Machine-learning estimates for possibly hypothetical materials

With ML-r2SCAN, we obtain for YRhSn4Ge2 [R-3m] a single-crystal elastic constant C11 of 120 GPa.

Calculations on MgTi4Nb6Pb4C8 [P2/m] with ML-r2SCAN yield a Young's modulus (Y) of 148 GPa.